Estimated by a model fitted to DFT

We ran surrogate HSE06 on C on O's site next to a vacancy of O in wurtzite ZnO (P63mc) and found that its binding energy when E_F lies at mid-gap is 0.38 eV.
We ran ML-estimated HSE06 on a complex of Cu replacing a Zn atom and a N interstitial in zinc-blende ZnSe and found that its binding energy (Fermi level at mid-gap) is 0.17 eV.
We ran ML-predicted HSE06 on a single Co interstitial and P substituting for Hf side by side in o-HfO2 (Pca21) and found that its binding energy (Fermi level at mid-gap) is 0.79 eV.
When the Cl_N-Be_i complex in wurtzite GaN is calculated with ML-HSE06, the binding energy of the 0 complex is 0.58 eV.
We ran estimated HSE06 on a nearest-neighbor pair of a W atom occupying a Si site and an As_O substitution in Si2N2O (Cmc21) and found that its binding energy (positive if they attract) (As_O(-1) + W_Si(-1) → As_O–W_Si(-2)) is 0.06 eV.
When N on the Si site paired with a Co interstitial in zinc-blende SiGe (F-43m) (an ordered alloy) is calculated with surrogate HSE06, the binding energy (positive if they attract) (Fermi level at the valence band's top) is 0.06 eV.
We ran ML-predicted HSE06 on Fe replacing a Zr atom paired with a Sc_Hf substitution in HfZrO4 (Pc) (an ordered alloy) and found that its charge-neutral pair binding energy is 0.48 eV.
We ran ML-estimated HSE06 on the F_O substitutional defect immediately neighbouring the Cu_i defect in quartz (SiO2) (P3221) and found that its complex binding energy, F_O(+1) + Cu_i(+1) → F_O–Cu_i(+2) is -1.06 eV.